Compound; Space group; System; Method; Remark; (+/0) donor level above the valence band [eV]
Ba3Sn2; P43212, #96; point defect Sb_Sn; ML-HSE06; further charges may be stable; 0.7